Read every value below as a machine-learned estimate of what the stated method would give, not as a calculation or measurement. Some random noise has been added.

ML-estimated DFT (r2SCAN) predicts the film-substrate work of separation (including relaxation, with the impurity remaining on the surface where it is more stable) for the CuAu(101)-on-Ta2C(01-11) interface carrying 1.1e15 atoms/cm² of F (remark: not checked against measurements) to be 0.16 J m⁻².
What does ML-estimated DFT (r2SCAN) give for the segregation energy (best interface site versus semiconductor bulk, negative values favour pile-up) of S occupying one Si site at the Si(100) face beneath a layer of CaGe (remark: an idealized interface)? about -2.7 eV.
For the pair binding energy (neutral pair from neutral constituents, isolated defects minus complex) for the v(O)–Ta(Zr) pair in zircon (ZrSiO4), the ML-estimated hybrid DFT (HSE06) value is 0.2 eV.
The table lists the ML-estimated hybrid DFT (HSE06) association energy (isolated defects minus complex) for neutral pair from neutral constituents for a substitutional Bi impurity at the Ge site neighboring Pt in an interstitial position in tetragonal GeO2 as 0.8 eV.
With the ML-estimated DFT (r2SCAN) functional, the interfacial dopant segregation energy for a single Zr interstitial at the interface between RhGa and Si(111) (remark: an idealized interface) works out to -3.09 eV.
The ML-estimated DFT (r2SCAN) result for the solute segregation energy (energy with the dopant at its preferred interface site less that with it in the semiconductor) of the YIn3/Si(100) interface with one Be atom in place of a host Si atom (remark: an idealized interface) is -1.8 eV.
For reference, the ML-estimated hybrid DFT (HSE06) binding energy (positive means attraction) for neutral defects for the In_Ga-H_i complex in beta-Ga2O3 is about 1.1 eV.
The table lists the ML-estimated DFT (r2SCAN) interfacial work of separation (both surfaces relaxed, impurity retained by the one that binds it more strongly) for the Rh(111)/BeAl2O4(100) interface with H at 10.4 atoms per nm² (remark: not checked against measurements) as 0.8 J m⁻².
The ML-estimated DFT (r2SCAN) functional places the interface segregation energy (referenced to the dopant inside the semiconductor, negative if the best interface site attracts it) for one Te atom in place of a host Si atom at the boundary between Si(100) and a film of Ca5Ge3 (remark: an idealized interface) at -2.42 eV.
Within the ML-estimated hybrid DFT (HSE06) approximation, the interstitial trapping energy (energy before capture minus energy after, neutral charge states throughout) for a cluster of three Se substituted next to a vacancy in diamond-cubic Ge (Fd-3m) after capturing a single Pt interstitial takes the value 1.7 eV.
The ML-estimated hybrid DFT (HSE06) E_bind (neutral pair from neutral constituents, energy released on pairing) for Ba on Al's site next to Ni on Al's site in theta-Al2O3 (C2/m) is 0.5 eV.
For a Ru–Sc defect pair (Ru_i–Sc_i) in rhombohedral lanthanum aluminum oxide (R-3c, rhombohedral), the complex binding energy (neutral pair from neutral constituents, positive = bound) at the ML-estimated hybrid DFT (HSE06) level of theory is 1.6 eV.
Next is the Nbᵢ–Znᵢ complex in 4H-SiC, where ML-estimated hybrid DFT (HSE06) puts the E_bind (neutral pair from neutral constituents, positive = bound) at about 1.42 eV.
